Figure 3. Structure of Sb<sub>0.94</sub>As<sub>0.06</sub>, whose ML-estimated elastic constant C13 is 30.7 GPa.